# Learned estimates of DFT results for real and hypothetical materials

amorphous Nd0.7Si0.3O1.65 on GaN
functional: ML-r²SCAN with hybrid band edges
remark: a learned potential made the glass; this method failed a lab check; 4f levels left out
ΔE_c (Nd0.7Si0.3O1.65 relative to GaN): 2.18 eV

Si with an a-Hf0.8Ga0.2O1.9 overlayer
functional: ML-r²SCAN with hybrid band edges
remark: a learned potential made the glass; this method failed a lab check
ΔE_c (Hf0.8Ga0.2O1.9 relative to Si): 1.33 eV

amorphous Mg2Nb2O7 on AlGaAs2
functional: ML-r²SCAN with hybrid band edges
remark: a learned potential made the glass; this method failed a lab check
ΔE_c (Mg2Nb2O7 relative to AlGaAs2): 0.33 eV

ML WSe2 with an a-Si0.9Mg0.1O1.9 overlayer
functional: ML-r²SCAN with hybrid band edges
remark: a learned potential made the glass; this method failed a lab check
ΔE_c (Si0.9Mg0.1O1.9 relative to WSe2): 2.14 eV

amorphous Zr0.8Al0.2O1.38N0.35 on GaN
functional: ML-r²SCAN with hybrid band edges
remark: a learned potential made the glass; this method failed a lab check
ΔE_c (Zr0.8Al0.2O1.38N0.35 relative to GaN): 1.00 eV

Ge7Sn with an a-Y0.7Ga0.3O1.5 overlayer
functional: ML-r²SCAN with hybrid band edges
remark: a learned potential made the glass; this method failed a lab check
ΔE_c (Y0.7Ga0.3O1.5 relative to Ge7Sn): 2.56 eV

SiGe with an a-Si0.9B0.1O1.19P0.51 overlayer
functional: ML-r²SCAN with hybrid band edges
remark: a learned potential made the glass; this method failed a lab check
ΔE_c (Si0.9B0.1O1.19P0.51 relative to SiGe): 3.01 eV

ML WS2 with an a-Nb0.6Sc0.4O1.8N0.2 overlayer
functional: ML-r²SCAN with hybrid band edges
remark: a learned potential made the glass; this method failed a lab check
ΔE_c (Nb0.6Sc0.4O1.8N0.2 relative to WS2): 0.38 eV